Surrogate-model predictions

Formula & Symmetry & System & Theory & Remark & Result \\
\hline
wurtzite GaN & - & interstitial C next to interstitial Cr & ML-estimated HSE06 & shallow levels aren't counted & ε(+2/+1) referenced to the valence band edge 1.53 eV \\
3C-SiC & F-43m & N_C-S_C pair & surrogate HSE06 & - & E_B (neutral) -0.11 eV \\
rock-salt MgO & - & single Ni interstitial adjacent to the C-on-Mg substitution & ML-estimated HSE06 & - & defect-pair binding energy for C_Mg(-2) + Ni_i(0) → C_Mg–Ni_i(-2) 3.08 eV \\
diamond cubic Si & - & Au on Si's site next to interstitial Cl & surrogate HSE06 & shallow levels aren't counted & position of the 0/-1 level above the VBM 0.88 eV \\